# Machine-learning estimates (not simulated directly)

compound  space group  functional  E$_{coh}$ [eV per atom]
O$_2$Ni$_5$Zn  I4/mmm  ML-DFT-r2SCAN  4.2
Ni$_{15}$Al$_4$As  P4/mmm  ML-DFT-r2SCAN  4.7
BaB$_2$H$_8$  C222  ML-DFT-r2SCAN  3.4
YIn$_4$ZnAl$_2$  R$\bar{3}$m  ML-DFT-r2SCAN  2.9
BaRh$_2$SbP  P4/nmm  ML-DFT-r2SCAN  4.6
BiPbSbO$_6$  P$\bar{3}$1c  ML-DFT-r2SCAN  4.1
Ba$_2$Ga$_3$Si  Fmmm  ML-DFT-r2SCAN  3.5
Te3S  Cmmm  ML-r²SCAN+rVV10  2.5
Ti$_2$SiMo$_4$Au  P4mm  ML-DFT-r2SCAN  5.3
Na$_2$Pd(SO$_4$)$_2$  P$\bar{1}$  ML-DFT-r2SCAN  4.3
Ir2GeIn  P4/mmm  ML-DFT-r2SCAN  5.3
LaRuCu  Pnma  ML-DFT-r2SCAN  4.8